# Properties predicted by machine learning for real and hypothetical materials

Formula & Functional & Remark & W$_{sep}$ [J/m^2] \\
\hline
cubic ErNiSb(110)/orthorhombic PbZrO$_3$(011) & ML-r2SCAN+rVV10 & this method failed a lab check & 1.54 \\
fcc Pt(111)/triclinic HfZrO$_4$(001) [baddeleyite (001)] & ML-r2SCAN+rVV10 & this method failed a lab check & 1.57 \\
hexagonal NbB$_2$(10$\bar{1}$1)/monoclinic BiScO$_3$(010) & ML-r2SCAN+rVV10 & this method failed a lab check & 1.63 \\
1T-PdTe$_2$(0001)/tetragonal Si$_3$Ge(112) [diamond structure (110)] & ML-r2SCAN+rVV10 & this method failed a lab check & 1.30 \\
tetragonal SnO$_2$(100)/c-BN(110) & ML-r2SCAN+rVV10 & this method failed a lab check & 1.57 \\
Pm-3m KMgF3(110) on Imma SiB3(110) & ML-r2SCAN+rVV10 & this method failed a lab check & 1.02 \\
scheelite-type SrZnF$_4$(001)/hexagonal MoTe$_2$(0001) & ML-r2SCAN+rVV10 & this method failed a lab check & 0.30 \\
Fm-3m SrTe(100) on Pnma YScO3(001) & ML-r2SCAN+rVV10 & this method failed a lab check & 0.74 \\